Estimates, from a fitted model

# ML-estimated linear thermal expansivity [10⁻⁶/K]; ML-estimated Young modulus [GPa]; ML-estimated Debye temperature Θ_D [K]; ML-estimated highest phonon frequency [cm⁻¹]; ML-estimated average atomic volume [Å³]
Rb₂₄Si₁₃₆ | 9.0 125 446 496 20.6
CaCdO₃ | 12.8 112 382 716 13.20
KSrH₃ | 23.2 40.8 331 1027 19.03
Sr₀.₉₈Eu₀.₀₂Cu₁.₇₅P₂ | 16.6 117 319 328 17.39
CeGe₀.₉Si₀.₁O₄ | 5.5 165 437 821 12.75
Y2TeS6 | 12.7 63 267 412 23.1
Cs5RuCl9 | 31.9 15.6 132 289 34.4
InAlSb₂ | 5.4 65 244 315 31.2